Surrogate-model predictions

Fd-3m LaNi2(100) on a P6_3/mmc Ti3AlC2(0001) substrate
functional: estimated r²SCAN+rVV10
work per unit area to separate the interface into two free surfaces: 3.49 J m-2

Fm-3m RbCl(100) on a Fm-3m MnS(100) substrate
functional: estimated r²SCAN+rVV10
work per unit area to separate the interface into two free surfaces: 0.32 J m-2

BaO(001) with a Ca(001) overlayer
functional: estimated r²SCAN+rVV10
remark: this method failed a lab check: a work of adhesion's change between two substrates
reversible work per unit area to separate the interface into two free surfaces: 0.87 J m-2

P6_3/mcm Sc5Ge3(10-11) on an Im-3m Mo(110) substrate
functional: estimated r²SCAN+rVV10
work per unit area to separate the interface into two free surfaces: 3.16 J m-2

Pm-3m BaNbO3(111) on a P-3m1 Sb2Te(0001) substrate
functional: estimated r²SCAN+rVV10
work per unit area to separate the interface into two free surfaces: 1.6 J m-2

I4/mmm TiGa3(112) on a P6/mmm YGa2(10-11) substrate
functional: estimated r²SCAN+rVV10
work per unit area to separate the interface into two free surfaces: 2.16 J m-2

I4_1/amd Sn(101) on a F-43m TaRuSb(110) substrate
functional: estimated r²SCAN+rVV10
remark: this method failed a lab check: work of separation
work per unit area to separate the interface into two free surfaces: 2.17 J m-2

MgB2(10−11) with a Na(110) overlayer
functional: estimated r²SCAN+rVV10
remark: this method has passed no lab check, and failed one on pairs that react
reversible work per unit area to separate the interface into two free surfaces: 1.07 J m-2